Machine-learning estimates, not calculations

ML-estimated HSE06 predicts that manganese migration by the interstitial mechanism in In2O3 (Ia-3) (bixbyite, charge +4) has a hopping barrier for long-range diffusion of 1.39 eV.
estimated HSE06 gives Cl migration by the interstitial mechanism in MoS2 (P63/mmc) (bulk 2H, charge -1) an activation energy for migration of 1.02 eV.
surrogate HSE06 predicts that one H atom in an interstitial position next to interstitial F in h-BN has a fixed-charge binding energy (q = -2) of -0.57 eV.
estimated HSE06 predicts that As occupying one O site and the Cd_Ga substitutional defect on neighbouring sites in β-Ga2O3 has a charge-conserving binding energy for As_O(+1) + Cd_Ga(-1) → As_O–Cd_Ga(0) of 0.59 eV.
ML-HSE06 gives W replacing a Zr atom beside substitutional Hf on the Zr sublattice in monoclinic ZrO2 a fixed-charge binding energy for Hf_Zr(0) + W_Zr(+2) → Hf_Zr–W_Zr(+2) of 0.05 eV.
estimated HSE06 gives Al on La's site next to Zn on La's site in hexagonal La2O3 (remark: shallow levels aren't counted) a CBM-referenced depth of ε(+1/0) of 4.41 eV.
estimated r2SCAN gives O-site Si with an adjacent O vacancy in charge state 0 in α-Al2O3 a migration barrier of 3.36 eV.
ML-r2SCAN predicts that the Mo interstitial [+1] in wurtzite AlN has a long-range migration barrier of 2.03 eV.
surrogate r2SCAN gives Cu_N bound to a nearest-neighbour N vacancy in TiN (Fm-3m) (rock-salt) a migration energy of 3.29 eV.
ML-estimated HSE06 gives the N_O substitutional defect and Be on the Hf sublattice on neighbouring sites in monoclinic HfO2 (P21/c) a pair binding energy at total charge -3 of -0.58 eV.
estimated HSE06 predicts that the first-neighbour pair formed by a single Ge atom replacing Si and one Co atom in an interstitial position in 4H-SiC (remark: shallow levels aren't counted) has a ε(0/-1) referenced to the valence band edge of 3.04 eV.
ML-predicted r2SCAN predicts that diffusing Ge interstitials in charge state +4 in MgO (rock-salt) has a migration enthalpy of 2.48 eV.
estimated HSE06 gives Be on Zn's site next to a vacancy of Zn in crystalline InGaZnO4, with Ga and Zn ordered in rows (remark: shallow levels aren't counted) a transition level above valence band (+1/-1) of 1.22 eV.
ML-HSE06 predicts that interstitial Ni adjacent to S occupying one O site in rutile (TiO2) has a stabilization energy of the pair in S_O(0) + Ni_i(+2) → S_O–Ni_i(+2) of 0.26 eV.
estimated HSE06 gives As on W's site next to F on Se's site in bulk 2H-WSe2 a binding energy of the pair in charge state -1 of 0.49 eV.
ML-HSE06 predicts that the nearest-neighbour pair of Y on the Ge sublattice and substitutional Se on the O site in rutile GeO2 has an energy released by the reaction Se_O(+1) + Y_Ge(-1) → Se_O–Y_Ge(0) of 0.7 eV.
ML-predicted HSE06 gives the 1NN complex of a single Zn vacancy with the Cd_Zn substitutional defect in zincite (ZnO) (remark: shallow levels aren't counted) a 0/-1 level, VBM-referenced of 0.77 eV.
ML-estimated HSE06 predicts that one Sb atom in place of a host Zr atom next to Al substituting for Zr in HfZrO4 (Pc) (an ordered alloy) (remark: shallow levels aren't counted) has a transition level below conduction band (+2/+1) of 5.13 eV.
estimated HSE06 gives one Fe atom in an interstitial position immediately neighbouring the Li_Zn substitutional defect in zinc-blende ZnSe (F-43m) (remark: shallow levels aren't counted) a transition level above valence band (+1/0) of 0.93 eV.
estimated r2SCAN predicts that vacancy-mediated In_Ta (V_Ta partner) in Ta (Im-3m) (bcc) has a migration barrier of 1 eV.
surrogate HSE06 predicts that the Hf-on-Si substitution immediately neighbouring the Re-on-Si substitution in α-quartz SiO2 (remark: shallow levels aren't counted) has a 0/-1 ionization level above the VBM of 5.95 eV.
ML-estimated HSE06 gives a Cr atom at an interstitial site beside a Re atom occupying a W site in bulk 2H-WS2 (remark: shallow levels aren't counted) a position of the +2/+1 level above the VBM of 0.18 eV.
ML-predicted HSE06 gives the O_C-Pt_C complex in cubic diamond (C) (remark: shallow levels aren't counted) a -1/-2 level, VBM-referenced of 4.25 eV.
ML-estimated HSE06 predicts that the Br_Te-Cl_Te pair in zinc-blende CdTe (F-43m) has a binding energy (positive if they attract) (Br_Te(+1) + Cl_Te(+1) → Br_Te–Cl_Te(+2)) of -0.1 eV.
ML-predicted r2SCAN predicts that Lu migration by the interstitial mechanism in GaN (P63mc) (wurtzite, charge +3) has an energy barrier for diffusion (excluding formation) of 1.56 eV.
ML-HSE06 predicts that a complex of As at an In site and Zn in place of one In atom in zinc-blende InP has a binding energy of the -1 complex of 0.06 eV.
ML-predicted HSE06 predicts that P on Si's site next to interstitial Na in zinc-blende SiGe (F-43m) (an ordered alloy) has a neutral binding energy of 0.18 eV.
ML-estimated HSE06 gives La on In's site next to interstitial As in CuAu-I ordered InGaAs2 (P-4m2) (an ordered alloy) (remark: shallow levels aren't counted) a transition level above valence band (+2/+1) of 0.04 eV.
ML-HSE06 gives a lithium interstitial beside tantalum replacing a zinc atom in zinc-blende ZnTe a binding energy (positive if they attract) (Fermi level at the conduction band's bottom) of 0.58 eV.
estimated r2SCAN predicts that Nb hopping via vacancies in BAs (F-43m) (zinc-blende, on B's site, paired with a vacancy of B, charge 0) has an energy barrier for diffusion (excluding formation) of 3.64 eV.
surrogate HSE06 gives As on Si's site next to Pd on Si's site in diamond cubic Si (Fd-3m) (remark: shallow levels aren't counted) a +1/0 thermodynamic level (from VBM) of 0.55 eV.
estimated HSE06 gives the Se_O-Co_i complex in rutile SnO2 (P42/mnm) a binding energy (attraction positive) for Se_O(0) + Co_i(+2) → Se_O–Co_i(+2) of 0.2 eV.